## B3GeSiY3 (Cmcm, no. 63)
ML-r²SCAN results
spectral width of the hyperbolic regime: 0.000 eV